Machine-learning estimates for known or invented materials (not simulated directly)

Calculations on BaRhCuSi2 in I-4m2 with ML-r2SCAN meta-GGA yield a reflectance (650 nm) of 54.6 %.

Calculations on Co2Ge3Sn2 in P6_3/mmc with ML-r2SCAN meta-GGA yield a reflectance (650 nm) of 57.8 %.

Calculations on La2RhSn7 in P-4m2 with ML-r2SCAN meta-GGA yield a reflectance (650 nm) of 62.5 %.

With ML-r2SCAN meta-GGA, we obtain for Sm3Zn2Ge2 in C2/m a reflectance (650 nm) of 46.6 %.

With ML-r2SCAN meta-GGA, we obtain for AgCu4Ni2 in R-3m a reflectance (650 nm) of 67.5 %.

With ML-r2SCAN meta-GGA, we obtain for SrIrGa2 in Cmcm a reflectance (650 nm) of 61.5 %.

Calculations on GeRhCuZn in F-43m with ML-r2SCAN meta-GGA yield a reflectance (650 nm) of 49.8 %.

With ML-r2SCAN meta-GGA, we obtain for NdAcAl in P-62m a reflectance (650 nm) of 60.5 %.

Calculations on Sr2MnReLa6 in I4/m with ML-r2SCAN meta-GGA yield a reflectance (650 nm) of 55.6 %.

With ML-r2SCAN meta-GGA, we obtain for Ca3PtAg2 in Cmmm a reflectance (650 nm) of 71.1 %.

Calculations on Ba3Pd6Y5 in Immm with ML-r2SCAN meta-GGA yield a reflectance (650 nm) of 50.6 %.

With ML-r2SCAN meta-GGA, we obtain for Nb3CrZn2C2 in P3m1 a reflectance (650 nm) of 52.0 %.

Calculations on ScMgInAl2 in Imm2 with ML-r2SCAN meta-GGA yield a reflectance (650 nm) of 62.0 %.

With ML-r2SCAN meta-GGA, we obtain for YTi8In3Cu16 in Amm2 a reflectance (650 nm) of 55.5 %.

Calculations on Ca5CuGe4 in P4/mmm with ML-r2SCAN meta-GGA yield a reflectance (650 nm) of 67.0 %.

With ML-r2SCAN meta-GGA, we obtain for Fe3Ni5Si in P4/mmm a reflectance (650 nm) of 61.3 %.

With ML-r2SCAN meta-GGA, we obtain for Y2Ga in Pnma a reflectance (650 nm) of 52.9 %.

Calculations on AgSr2Pd9 in P4/mmm with ML-r2SCAN meta-GGA yield a reflectance (650 nm) of 55.4 %.

With ML-r2SCAN meta-GGA, we obtain for CaTi3 in Cmcm a reflectance (650 nm) of 57.0 %.

Calculations on Y2Ir2Zn in C2/c with ML-r2SCAN meta-GGA yield a reflectance (650 nm) of 50.2 %.

Calculations on Rh2CrSi in I4/mmm with ML-r2SCAN meta-GGA yield a reflectance (650 nm) of 58.9 %.

With ML-r2SCAN meta-GGA, we obtain for NbNi2AlC2 in P6_3/mmc a reflectance (650 nm) of 47.9 %.

Calculations on SrPtTe in Pnma with ML-r2SCAN+rVV10 yield a reflectance (650 nm) of 38.5 %.

Calculations on La10Hf2Ge6P5Pd3 in P2_1/c with ML-r2SCAN meta-GGA yield a reflectance (650 nm) of 42.5 %.

Calculations on Ag5Sn2 in P4/mmm with ML-r2SCAN meta-GGA yield a reflectance (650 nm) of 78.8 %.

With ML-r2SCAN meta-GGA, we obtain for V4WMn in F-43m a reflectance (650 nm) of 62.8 %.

Calculations on Ho8Nb8Sn7Ge in P63/mmc with ML-r2SCAN meta-GGA yield a reflectance (650 nm) of 52.0 %.

Calculations on EuGa4P12 in Im-3 with ML-r2SCAN meta-GGA yield a reflectance (650 nm) of 38.5 %.

Calculations on AlNi6Pt in Im-3m with ML-r2SCAN meta-GGA yield a reflectance (650 nm) of 67.8 %.

Calculations on LaAuIn in P6_3/mmc with ML-r2SCAN meta-GGA yield a reflectance (650 nm) of 57.0 %.

With ML-r2SCAN meta-GGA, we obtain for WCoRu in Ima2 a reflectance (650 nm) of 63.1 %.

Calculations on Ca3MgAu2 in Immm with ML-r2SCAN meta-GGA yield a reflectance (650 nm) of 68.6 %.